Al$_{3}$Be on top of a-Al$_{2}$O$_{3}$ / ML-r2SCAN (remark: a learned potential made the glass; this method failed a lab check) / effective work function 3.6 eV
HfPt$_{3}$ on SiGe(110) / ML-r2SCAN with HSE06 band edges (remark: this method failed a lab check) / barrier height Φ$_{Bn}$ 0.7 eV